Machine-learning estimates, not calculations

Formula	Theory	Remark	Work of separation [J/m²]
orthorhombic Nb<sub>2</sub>B<sub>3</sub>(010)/tetragonal ZnCN<sub>2</sub>(110) interface	ML-r2SCAN+rVV10	this method failed a lab check: work of separation	1.77
R-3 Pd20Te7(01-12) on I-42m Ag2ZnSnS4(110)	ML-r2SCAN+rVV10	this method failed a lab check: work of separation	1.25
cubic TaIr<sub>3</sub>(100)/tetragonal NbPd<sub>3</sub>(001) interface	ML-r2SCAN+rVV10	-	6.99
R-3m RbLuS2(10-11) on P42/mnm ZnF2(100)	ML-r2SCAN+rVV10	-	0.67
I4/mmm Pr2O2Te(103) on Immm K2PtS2(011)	ML-r2SCAN+rVV10	-	0.5
trigonal PtSe<sub>2</sub>(0001)/cubic Si(100) interface	ML-r2SCAN+rVV10	this method failed a lab check: work of separation	1.03
cubic V<sub>3</sub>Si(110)/cubic Nb(110) interface	ML-r2SCAN+rVV10	-	4.75
monoclinic Sr<sub>2</sub>B<sub>2</sub>O<sub>5</sub>(001)/cubic ZnS(110) interface	ML-r2SCAN+rVV10	-	1.1
rhombohedral CsICl<sub>2</sub>(01-12)/hexagonal YCuO<sub>2</sub>(11-20) interface	ML-r2SCAN+rVV10	-	0.6
Ag(111)/N-terminated ε-TaN-type TaN(11−21) interface	ML-r2SCAN+rVV10	this method has passed no lab check, and failed one on pairs that react	1.64
cubic KI(100)/InSe(0001) (P-6m2) interface	ML-r2SCAN+rVV10	-	0.2
orthorhombic Ga(111)/cubic MgCu<sub>2</sub>(111) interface	ML-r2SCAN+rVV10	-	2.57
cubic LaB<sub>6</sub>(111)/rhombohedral RbErO<sub>2</sub>(0001) interface	ML-r2SCAN+rVV10	this method failed a lab check: work of separation	0.34
P-31c Ti6O(0001) on Pnma Nb2C(100)	ML-r2SCAN+rVV10	-	4.54
P4/nmm LaOF(100) on Fd-3m ZnAl2S4(110)	ML-r2SCAN+rVV10	-	1.08
monoclinic TaSe<sub>3</sub>(10-1)/trigonal PdTe<sub>2</sub>(0001) interface	ML-r2SCAN+rVV10	-	0.3